Values estimated by a neural network.

| Formula | Space group | Case | Method | Remark | Result |
|---|---|---|---|---|---|
| FrSbO3 | R-3 | - | ML-r2SCAN+rVV10, averaged at 300 K | - | mean hole mass 6 mₑ |
| amorphous B–Lu–Si–O–N (19 at.% B, 13.7 at.% Lu, 7.7 at.% Si, 50.1 at.% O and 9.5 at.% N) | - | - | ML-r2SCAN+rVV10 | a learned potential made the glass | Young's modulus 85 GPa |
| Sr3Ac2AlGa3Si | P21/c | (1 1 0) face | ML-DFT (r2SCAN) | - | work function 2.7 eV |
| film of Nb0.8Sn0.2O2.4 on GaN | - | - | ML-r2SCAN with hybrid band edges | a learned potential made the glass; this method failed a lab check | electron barrier 0.6 eV |
| Pb3(BF4)F5 | P21/c | - | ML-r2SCAN+rVV10 | - | hole mass 5 m_e |
| BiAsTe3 | R3m | substitutional nitrogen impurity at the tellurium site | an ML model of the study of a defect (r2SCAN+rVV10, against HSE06's band edges, with one trapped carrier's self-interaction removed) | further charges may be stable | defect's formation energy in mid-gap, under the growth that favours it 2.8 eV |
| ZrRuIrGa | R3 | - | ML-DFT (r2SCAN) | - | bulk modulus 213 GPa |
| Ca3BCNCl2 | Pnma | - | ML-DFT (r2SCAN) | - | electronic permittivity 3.9 |
| La3Sb5O12 | I-43m | Sn on Sb's site | an ML model of the study of a defect (r2SCAN, against HSE06's band edges) | further charges may be stable | defect's formation energy in mid-gap, under the growth that favours it 0.8 eV |
| Sr2V3CuBr2O6 | Pm | at 300 K | ML-r2SCAN+U | - | isotopically pure lattice thermal conductivity 2.2 W/(m K) |
| Co5MnSe8 | F-43m | - | ML-DFT (r2SCAN) | - | energy of formation -0.4 eV per atom |
| tetragonal AcOBr(001) on monoclinic Hf2Te(100) | - | - | ML-r2SCAN+rVV10 | this method failed a lab check | work of separation 0.4 J/m² |